formula & space group & theory & predicted smallest direct gap [eV] \\
\hline
BaLi2HgF6 & P21/c & ML-r2SCAN+U & 3.73 \\